Approximate values: calculated results with some random noise added.

In approximate HSE06 hybrid DFT, the transition level above valence band (-1/-2) associated with a Ga–C defect pair (Ga<sub>As</sub>–C<sub>As</sub>) in gallium arsenide is 1.2 eV.
For the monoclinic Bi<sub>2</sub>In<sub>4</sub>S<sub>9</sub>(001)/tetragonal ZnGeAs<sub>2</sub>(110) heterojunction, the valence offset (film less substrate) expected from approximate r2SCAN+rVV10 with HSE06 band edges is -1.74 eV.
Approximate r2SCAN meta-GGA puts the transition level above valence band (0/-2) for Al on Ti's site next to Na on Sr's site in tetragonal SrTiO3 (I4/mcm) (remark: sensitive to the host's soft mode; the perfect host can distort, which the reference lacks; the host may rearrange around Al_Ti–Na_Sr(0)) at -0.04 eV.
Entry for Be on Ga's site next to interstitial H in wurtzite GaN (P63mc): approximate r2SCAN meta-GGA binding energy (positive if they attract) (Be_Ga(-1) + H_i(+1) → Be_Ga–H_i(0)) = 2.12 eV.
The approximate r2SCAN meta-GGA prediction for the metastable transition level above valence band (0/-1) of a H–vacancy defect pair (H<sub>i</sub>–Va<sub>Se</sub>) in zinc selenide is about 0.7 eV.
